ML-HSE06 on a learned potential's paths predicts that lanthanum interstitial migration in LaO9V3 (P2_1/m, #11) (ion charge: 3, path: the easiest) has a barrier height for migration of 2.2 eV.
ML-HSE06 on a learned potential's paths gives sodium diffusion via vacancies in Na2O16Sb3Ta3 (R3, #146) (ion charge: 1, path: the easiest) a barrier height for migration of 1.7 eV.
ML-HSE06 on a learned potential's paths predicts that calcium diffusion via vacancies in Ca2O4Ti (Pnma, #62) (ion charge: 2, path: the easiest) has a barrier height for migration of 1.0 eV.
ML-r2SCAN on a learned potential's paths predicts that Al migration by the vacancy mechanism in Al3Pt (Pm-3m) (path: the easiest) has a barrier height for migration of 0.5 eV.
ML-r2SCAN on a learned potential's paths predicts that Ga migration by the interstitial mechanism in Sc6Rh7Ga16 (Fm-3m) (path: the easiest) has a barrier height for migration of 1.3 eV.
ML-r2SCAN on a learned potential's paths gives oxygen diffusion via vacancies in O19Ru12Sr (P6_3/mmc, #194) (ion charge: -2, path: the easiest) a barrier height for migration of 1.6 eV.
ML-HSE06 on a learned potential's paths predicts that hafnium interstitial migration in Hf2Mg7N8Sr (P-3, #147) (ion charge: 3, path: the easiest) has a barrier height for migration of 2.0 eV.
ML-r2SCAN on a learned potential's paths gives germanium interstitial migration in Au6Ba8Co7Ge16Sr (P4_2/mcm, #132) (path: the easiest) a barrier height for migration of 0.5 eV.
ML-HSE06 on a learned potential's paths predicts that Ca migration by the interstitial mechanism in Ca2Nb2O7 (Fd-3m) (charge: 2, path: the easiest) has a barrier height for migration of 1.0 eV.
ML-r2SCAN on a learned potential's paths predicts that germanium diffusion via vacancies in Ge2NSc3 (P3m1, #156) (path: the easiest) has a barrier height for migration of 0.6 eV.
ML-r2SCAN+rVV10 on a learned potential's paths predicts that V migration by the interstitial mechanism in Ti2VO5 (Cmcm) (path: the easiest) has a barrier height for migration of 1.2 eV.
ML-r2SCAN on a learned potential's paths predicts that Al migration by the vacancy mechanism in AlN (F-43m) (charge: 3, path: the easiest) has a barrier height for migration of 2.3 eV.
ML-r2SCAN+rVV10 on a learned potential's paths gives Lu migration by the vacancy mechanism in CaLu2HfSe6 (C2/m) (charge: 2, path: the easiest) a barrier height for migration of 1.5 eV.
ML-r2SCAN on a learned potential's paths gives Zn migration by the interstitial mechanism in BaNi2Zn9 (I41/amd) (path: the easiest) a barrier height for migration of 0.2 eV.
ML-r2SCAN on a learned potential's paths gives barium interstitial migration in BaMnO2Se (Cmcm, #63) (ion charge: 1, path: the easiest) a barrier height for migration of 0.8 eV.
ML-r2SCAN on a learned potential's paths predicts that copper diffusion via vacancies in AgCaCuScSe2 (Cmcm, #63) (ion charge: 1, path: the easiest) has a barrier height for migration of 0.7 eV.
ML-r2SCAN on a learned potential's paths predicts that platinum interstitial migration in Pt (path: the easiest) has a barrier height for migration of 0.7 eV.
ML-r2SCAN on a learned potential's paths predicts that Ca migration by the vacancy mechanism in CaMg3Cu2O6 (P-1) (charge: 2, path: the easiest) has a barrier height for migration of 1.6 eV.
ML-r2SCAN on a learned potential's paths gives oxygen diffusion via vacancies in H5O6Rb2Sb (P-1, #2) (ion charge: -2, path: the easiest) a barrier height for migration of 0.6 eV.
ML-r2SCAN on a learned potential's paths predicts that copper diffusion via vacancies in Cu3P2V3 (Fm-3m, #225) (path: the easiest) has a barrier height for migration of 0.5 eV.
ML-HSE06 on a learned potential's paths predicts that S migration by the vacancy mechanism in Ga3AlS6 (R-3) (charge: -2, path: the easiest) has a barrier height for migration of 1.2 eV.
ML-r2SCAN on a learned potential's paths predicts that boron diffusion via vacancies in AlB2Mn2 (Cmmm, #65) (path: the easiest) has a barrier height for migration of 0.8 eV.
ML-HSE06 on a learned potential's paths predicts that Al migration by the vacancy mechanism in Mg3Al3TeP7 (P21/c) (charge: 3, path: the easiest) has a barrier height for migration of 1.3 eV.
ML-r2SCAN on a learned potential's paths predicts that Mg migration by the vacancy mechanism in MgZrO3 (R-3) (charge: 2, path: the easiest) has a barrier height for migration of 1.6 eV.